Estimates for ideal, clean interfaces

tetragonal Fe2B(001)/rhombohedral BaSnF6(10-10) by estimated r²SCAN+rVV10 (remark: this method failed a lab check: work of separation) -> ideal work of separation (W<sub>sep</sub>) 0.9 J/m²
W<sub>2</sub>C (101) [Pbcn]/GdVO<sub>4</sub> (100) [I4<sub>1</sub>/amd] junction by estimated r²SCAN+rVV10 (remark: this method failed a lab check: work of separation) -> ideal work of separation (W<sub>sep</sub>) 2.1 J/m²
ZnGeP<sub>2</sub> (110) [I-42d]/CaTiO<sub>3</sub> (001) [Pnma] junction by estimated r²SCAN+rVV10 -> ideal work of separation (W<sub>sep</sub>) 1 J/m²
Pm-3n Mo3Ge(100) on I4/mmm Sr4P2O(001) by estimated r²SCAN+rVV10 (remark: this method failed a lab check: work of separation) -> ideal work of separation (W<sub>sep</sub>) 2.2 J/m²
Hf<sub>3</sub>AlN (010) [Cmcm]/NbGe<sub>2</sub> (0001) [P6<sub>2</sub>22] junction by estimated r²SCAN+rVV10 -> ideal work of separation (W<sub>sep</sub>) 4.2 J/m²
W (110) [Im-3m]/Zr<sub>3</sub>Si (110) [P4<sub>2</sub>/n] junction by estimated r²SCAN+rVV10 -> ideal work of separation (W<sub>sep</sub>) 4.6 J/m²
Al (111) [Fm-3m]/Cs<sub>2</sub>TeBr<sub>6</sub> (111) [Fm-3m] junction by estimated r²SCAN+rVV10 (remark: this method failed a lab check: work of separation) -> ideal work of separation (W<sub>sep</sub>) 0.4 J/m²
Pt (100) [Fm-3m]/PrCd (100) [Pm-3m] junction by estimated r²SCAN+rVV10 -> ideal work of separation (W<sub>sep</sub>) 4.8 J/m²